Output of a DFT surrogate for real and hypothetical materials (not simulated directly)

Formula; Space group; Case; Functional; Energy to exchange two nearby atoms [eV]
CuGaSe2; I-42d; Cu and Ga on each other's sites, charge: 0; ML-r2SCAN meta-GGA; 1.0
orthorhombic Ir5Ni; Pmmn, orthorhombic; Ir and Ni on each other's sites, charge: 0; ML-r2SCAN meta-GGA; -0.1